* amorphous Ti70W21B9: ML-r²SCAN (remark: a learned potential made the glass) density 7.62 g/cm³